# Surrogate-model predictions for possibly hypothetical materials (not simulated directly)

Calculations on the HfTe<sub>2</sub>–ML MoSSe (Se side down) interface with ML-r2SCAN+rVV10 with HSE06 band edges (remark: this method failed a lab check) yield a Φ<sub>Bn</sub> of 1.21 eV.